| compound | method | remark | result |
|---|---|---|---|
| HfAlON glass (23.4 at.% Hf, 14.9 at.% Al, 46.9 at.% O and 14.8 at.% N) | ML-r²SCAN+rVV10 | a learned potential made the glass | Young's modulus E 163 GPa |
| ScAlN2(100) [wurtzite (11-20)]/CuScO2(10-10) interface | ML-r²SCAN+rVV10 with HSE06 band edges | - | ΔEv (ScAlN2 relative to CuScO2) 0.13 eV |